trigonal YSc3C2O2 (P3m1, no. 156); ML-r2SCAN shifted to the HSE06 gap; direct absorption edge (α = 10 μm⁻¹) 1.66 eV